Estimated by a model fitted to DFT

| Compound | Method | Remark | Ideal work of separation [J/m^2] |
|---|---|---|---|
| Al(111) on ZrSi(111) (FeB structure) | estimated r2SCAN+rVV10 | this method has passed no lab check, and failed one on pairs that react | 2.2 |
| B2 TiRe (110) on an orthorhombic CaTi<sub>2</sub>O<sub>4</sub> (021) substrate | estimated r2SCAN+rVV10 | - | 3.9 |
| tetragonal Hf<sub>3</sub>Ge<sub>2</sub> (100) on a cubic thallium bromide (110) substrate | estimated r2SCAN+rVV10 | this method failed a lab check: work of separation | 1.3 |
| cubic Pd<sub>3</sub>Sn (111) on a fcc aluminum (111) substrate | estimated r2SCAN+rVV10 | - | 3.3 |
| hcp osmium (10-11) on a tetragonal NbPd<sub>3</sub> (112) substrate | estimated r2SCAN+rVV10 | - | 5.4 |
| C15 YPt<sub>2</sub> (110) on a silicon carbide (110) (F-43m) substrate | estimated r2SCAN+rVV10 | this method failed a lab check: work of separation | 3.4 |
| hexagonal nickel arsenide (10-10) on an orthorhombic indium oxyfluoride (101) substrate | estimated r2SCAN+rVV10 | this method failed a lab check: work of separation | 0.8 |
| Pm-3m VRh3(100) on P63/mmc Tc(0001) | estimated r2SCAN+rVV10 | - | 5.4 |
| cubic Sr<sub>3</sub>SnO (110) on a cubic FeCo (110) substrate | estimated r2SCAN+rVV10 | - | 1.5 |
| Fm-3m Rh(110) on P41212 TeO2(110) | estimated r2SCAN+rVV10 | this method failed a lab check: work of separation | 2 |
| Pm-3m PrMg(100) on P4/mmm MnIr(110) | estimated r2SCAN+rVV10 | - | 3.1 |
| tetragonal tin dioxide (110) on an orthorhombic Ag<sub>2</sub>GeS<sub>3</sub> (100) substrate | estimated r2SCAN+rVV10 | - | 0.4 |
| pyrochlore bismuth ruthenate (110) on a cubic tantalum nitride (100) substrate | estimated r2SCAN+rVV10 | - | 3.4 |
| cubic yttrium dititanate (110) on a cubic copper(I) bromide (110) substrate | estimated r2SCAN+rVV10 | - | 0.4 |
| fcc copper (100) on a cubic lutetium monosulfide (100) substrate | estimated r2SCAN+rVV10 | - | 1.8 |
| monoclinic Pd<sub>7</sub>Se<sub>2</sub> (10-1) on an antifluorite diiridium phosphide (100) substrate | estimated r2SCAN+rVV10 | - | 3.4 |
| Pa-3 RuS2(100) on F-43m AlAs(110) | estimated r2SCAN+rVV10 | - | 1.2 |
| monoclinic neodymium diselenide (100) on a cubic MgRh<sub>2</sub>O<sub>4</sub> (100) substrate | estimated r2SCAN+rVV10 | - | 2.4 |
| hexagonal rhenium (10-10) on an orthorhombic bismuth trifluoride (100) substrate | estimated r2SCAN+rVV10 | this method failed a lab check: work of separation | 1.5 |
| tetragonal HfSiS (001) on an orthorhombic Bi<sub>2</sub>GeO<sub>5</sub> (100) substrate | estimated r2SCAN+rVV10 | this method failed a lab check: work of separation | 0.7 |
| rhombohedral nickel(II) sulfide (11-20) on a tetragonal dimolybdenum boride (001) substrate | estimated r2SCAN+rVV10 | - | 3.5 |
| titanium nitride (001) in contact with calcium oxide (001) (rock salt structure) | estimated r2SCAN+rVV10 | this method failed a lab check: a work of adhesion's change between two substrates | 0.7 |
| I4/mmm Na2HgO2(110) on Pnma AlO2H(100) | estimated r2SCAN+rVV10 | - | 0.6 |
| tantalum (110) in contact with yttrium monosilicide (010) (CrB structure) | estimated r2SCAN+rVV10 | this method has passed no lab check, and failed one on pairs that react | 2.5 |
| Fm-3m VN(100) on F-43m ScPtSb(100) | estimated r2SCAN+rVV10 | this method failed a lab check: work of separation | 1.3 |
| cubic magnesium sulfide (100) on a tetragonal zinc germanium phosphide (110) substrate | estimated r2SCAN+rVV10 | - | 0.6 |
| rhombohedral aluminum fluoride (0001) on an orthorhombic barium germanate (001) substrate | estimated r2SCAN+rVV10 | - | 0.5 |
| Pm-3m Ba3SnO(110) on Fm-3m NaCl(100) | estimated r2SCAN+rVV10 | this method failed a lab check: work of separation | 0.3 |
| strontium (001) in contact with tantalum nitride (001) (rock salt structure) | estimated r2SCAN+rVV10 | this method has passed no lab check, and failed one on pairs that react | 1.3 |
| P6/mmm YCu5(10-10) on P-6m2 WC(10-10) | estimated r2SCAN+rVV10 | - | 3.8 |
| cubic iron (100) on an orthorhombic zirconium digermanide (021) substrate | estimated r2SCAN+rVV10 | - | 3.1 |
| bcc tungsten (111) on a hexagonal tantalum disulfide (0001) substrate | estimated r2SCAN+rVV10 | - | 2.4 |